| Formula | Method | Remark | Work of separation [J/m²] |
|---|---|---|---|
| W(110)/BaO-ended BaZrO₃(001) (cubic perovskite type) | ML-r2SCAN+rVV10 | this method failed a lab check | 1.01 |
| Al(001)/Hf-ended SrHfO₃(101) (orthorhombic perovskite type) | ML-r2SCAN+rVV10 | this method failed a lab check | 1.35 |
| Pt(111)/ZrO2-ended BaZrO₃(001) (cubic perovskite type) | ML-r2SCAN+rVV10 | this method failed a lab check | 1.37 |
| Ga(010)/MoSi₂(101) (molybdenum disilicide type) | ML-r2SCAN+rVV10 | this method failed a lab check | 2.37 |
| Cd(0001) on TiAl-ended Ti3AlC(001) (antiperovskite structure) | ML-r2SCAN+rVV10 | this method failed a lab check | 1.77 |
| Ce(001)/TiSi₂(111) (C54 structure) | ML-r2SCAN+rVV10 | this method failed a lab check | 2.90 |
| Cu3Au(111) on MoN(10−11) (δ-MoN structure) | ML-r2SCAN+rVV10 | this method failed a lab check | 2.71 |
| Re(0001)/HfC(001) (rock salt type) | ML-r2SCAN+rVV10 | this method failed a lab check | 3.47 |
| CuZn(110)/Nb-ended Nb₂AlC(0001) (211 MAX type) | ML-r2SCAN+rVV10 | this method failed a lab check | 4.12 |
| Mg(0001)/BaO(110) (rock salt type) | ML-r2SCAN+rVV10 | this method failed a lab check | 1.09 |
| Fe(110)/NbSi₂(0001) (C40 type) | ML-r2SCAN+rVV10 | this method failed a lab check | 4.63 |
| Rh(111) on PdCoO2(01−11) (delafossite structure) | ML-r2SCAN+rVV10 | this method failed a lab check | 2.60 |